Estimates, from a fitted model

# ML-estimated high-frequency permittivity; ML-estimated thermal conductivity [W/(m K)]; ML-estimated band gap [eV]; ML-estimated bulk modulus [GPa]; ML-estimated hardness [GPa]
CCo₃F₁₆ILi₃: 2.11 1.22 4.07 34.8 2.12
barium cesium fluoride BaCsF₃: 2.14 1.55 9.84 36.6 0.90
BaCCr₅O₉: 4.84 2.61 2.27 151 12.0
NiSe₃Si: 8.8 4.22 1.11 37.9 2.92
cesium zinc fluoride CsZnF₃: 2.22 2.01 7.74 43.3 1.90
Ga0.66In0.34P: 9.1 16.3 2.12 81 6.7
iron copper ytterbium sulfide Fe₀.₆₃Cu₀.₃₇Yb₂S₄: 7.5 1.46 1.22 73 3.44
hexagonal Al₀.₆₄In₀.₁₃Ga₀.₂₂₇₇Zn₀.₀₀₂₃N [P6₃mc]: 4.56 12.7 4.15 185 14.4
Ge2Sb2S4Se: 11.3 0.85 1.51 32.4 1.14
LiFeF4: 2.39 3.87 3.86 61 2.64
LiC3: 4.47 23.9 3.31 59 5.9
niobium nickel sulfide Nb₂NiS₅: 22.7 3.85 0.28 65 4.01
Sr₃B₁.₅Al₁.₅N₅: 4.11 2.86 3.34 89 7.0
iron copper chromium sulfide Fe₀.₈₇Cu₀.₁₃Cr₂S₄: 12.0 2.79 0.95 84 2.89
cerium iron silicide CeFe₄Si₁₂: 24.3 7.5 0.15 146 10.4
CGe: 7.3 536 2.58 198 24.4
manganese indium tin sulfide MnIn₂SnS₅: 8.3 1.04 1.38 44.9 1.90
magnesium nickel sulfide Mg₀.₉₄Ni₀.₀₆S: 5.0 4.26 3.79 74 3.02
I₂O₇: 3.90 5.6 3.11 28.2 2.98
hafnium zirconium iodide Hf₀.₉₈Zr₀.₀₂I₄: 4.90 0.63 2.45 11.7 0.77
P₀.₆As₀.₄Cl₅: 3.34 0.98 3.02 8.2 0.74
calcium gallium nitride Ca₃Ga₂N₄: 5.4 4.69 2.90 117 9.4
Ho₂N₂O₁₅Ta₆: 5.3 1.75 3.10 188 10.4
CaO₃Se: 3.33 2.17 4.94 61 3.16